Surrogate-model predictions

| Formula | Space group | Case | Functional | Remark | Result |
|---|---|---|---|---|---|
| hexagonal La2O3 | - | extra, interstitial Na atom beside a missing La atom | ML-predicted HSE06 | - | binding energy (positive if they attract) (v_La(-3) + Na_i(+1) → v_La–Na_i(-2)) 1.71 eV |
| CaF2 | Fm-3m | Si substituting for F in the first coordination shell of the Br-on-F substitution | surrogate HSE06 | - | binding energy (positive if they attract) (Br_F(0) + Si_F(+5) → Br_F–Si_F(+5)) 1.94 eV |
| baddeleyite (ZrO2) | - | iron on the zirconium site paired with tungsten substituting for zirconium | ML-estimated HSE06 | shallow levels aren't counted | distance of the +2/+1 level below the conduction band 4.32 eV |
| θ-Al2O3 | - | interstitially diffusing Ta, q = +5 | ML-estimated HSE06 | - | migration barrier 2.38 eV |